Estimated by a model fitted to DFT

With surrogate HSE06, we obtain for interstitial Mn next to interstitial O in diamond cubic Si (Fd-3m) (remark: shallow levels aren't counted) an ε(+/2+) − Ev of 0.2 eV.